Machine-learning estimates for possibly hypothetical materials (not simulated directly)

We ran ML-r2SCAN on orthorhombic La7Ti6NiTePt2 [Amm2] and found that its single-crystal elastic constant C12 is 42 GPa.
When triclinic As8H16I2CuCo2N8 [P-1] is calculated with ML-r2SCAN+rVV10, the single-crystal elastic constant C11 is 32 GPa.